{"compound": "amorphous Te₀.₆Sb₀.₂₃Ge₀.₁₁Si₀.₀₆", "method": "ML-r²SCAN+D3", "remark": "a learned potential made the glass", "estimated band gap (tail states excluded) [eV]": 1.0}
{"compound": "amorphous Ge₀.₄Te₀.₃₂Se₀.₁₇Ga₀.₁₁", "method": "ML-HSE06 hybrid DFT", "remark": "a learned potential made the glass", "estimated band gap (tail states excluded) [eV]": 1.5}
{"compound": "amorphous germanium yttrium magnesium oxynitride (Ge₀.₆₄Y₀.₃Mg₀.₀₆O₁.₅₅₉N₀.₁₅₄)", "method": "ML-HSE06 hybrid DFT", "remark": "a learned potential made the glass", "estimated gap with tail states [eV]": 4.2}
{"compound": "amorphous Ga₀.₇₅Mg₀.₂₅Ox", "method": "ML-r2SCAN meta-GGA", "remark": "a learned potential made the glass", "estimated gap with tail states [eV]": 3.2}
{"compound": "amorphous Al₀.₅₆Y₀.₃₄Ta₀.₁Ox", "method": "ML-HSE06 hybrid DFT", "remark": "a learned potential made the glass", "estimated gap with tail states [eV]": 5.2}
{"compound": "amorphous Ti₀.₆₄Y₀.₂₅Si₀.₁₁Ox", "method": "ML-HSE06 hybrid DFT", "remark": "a learned potential made the glass", "estimated gap with tail states [eV]": 4.2}
{"compound": "amorphous silicon aluminum tantalum oxynitride (Si₀.₅₉Al₀.₃₃Ta₀.₀₈O₁.₅₀₇N₀.₂₄₅)", "method": "ML-r2SCAN meta-GGA", "remark": "a learned potential made the glass", "estimated gap with tail states [eV]": 3.4}
{"compound": "amorphous Si₀.₈Al₀.₂Ox", "method": "ML-HSE06 hybrid DFT", "remark": "a learned potential made the glass", "estimated gap with tail states [eV]": 6.1}